ML-r2SCAN meta-GGA gives ZnRhF5 (P-1, #2) a vibrational free energy (600 K) of -83 meV/atom.
ML-r2SCAN meta-GGA predicts that BaPt2Rh (R-3m, #166) has an interband ε2 (3 eV) of 11.2.
ML-r2SCAN meta-GGA predicts that Ta2NbAl5Pt18 (P3m1, #156) has an interband ε2 (2 eV) of 28.7.
ML-r²SCAN+rVV10 predicts that K2TePuS4 (P2/m, #10) has an electron density of states mass of 11.4 m_e.